ML estimates for known or invented materials

crystal & symmetry & functional & plasma frequency [eV] \\
\hline
SmTi3Mn2GaCo2 & R3m & ML-r2SCAN & 2.3 \\
LuSiNi5P3 & P-42_1m, no. 113 & ML-r2SCAN & 3.5 \\
Mg4CoSn & Immm, no. 71 & ML-r2SCAN & 2.7 \\
Co3Mo & Cmmm, no. 65 & ML-r2SCAN & 4.4 \\
Sr10Ca5Ge6As6P12 & Pbam, no. 55 & ML-r2SCAN+rVV10 & 0.6 \\
Th4SbTe3 & I-4m2, no. 119 & ML-r2SCAN & 4.1 \\
Sc3SiAl3Y2 & P-62m, no. 189 & ML-r2SCAN & 2.5 \\
Ag4Ge2Te5 & Cmmm, no. 65 & ML-r2SCAN+rVV10 & 2.5 \\
Sc3ZrN & Pm-3m, no. 221 & ML-r2SCAN & 2.8 \\
MgHf & P4/nmm, no. 129 & ML-r2SCAN & 4.1 \\
La3CTe & P2_1/m, no. 11 & ML-r2SCAN & 1.7 \\
Sc2PdGa & Pmma, no. 51 & ML-r2SCAN & 3.9 \\
Sc4Cu32GeSb & R3m & ML-r2SCAN & 3.4 \\
ZnCuIn2 & Cmcm, no. 63 & ML-r2SCAN & 7.2 \\
Sr10IrRuO12 & Pmmm, no. 47 & ML-r2SCAN & 0.9 \\
Sc3Al7Zn5Co & C2/m & ML-r2SCAN & 3.4 \\